Surrogate-model predictions

According to surrogate HSE06, Be_Si–Mg_C in 3C-SiC (space group No. 216) has a binding energy of the complex for E_F = E_v + E_g/2 (energy released on pairing) of 3.2 eV. At the surrogate HSE06 level, Mg_Ga–Ta_Ga in zinc-blende GaAs (space group No. 216) shows a binding energy of the complex for (Mg_Ga-Ta_Ga)^-1 from Mg_Ga^-1 + Ta_Ga^0 (energy released on pairing) of 0.07 eV. According to estimated r²SCAN, Si-vacancy-assisted migration of Si-site F in orthorhombic NiSi (space group No. 62) has a migration barrier of 1.69 eV. According to estimated HSE06, P on O's site next to interstitial Ni in HfO2 (space group Pca21) (remark: shallow levels aren't counted) has a (−3/−1) charge transition level above the VBM of 5.54 eV.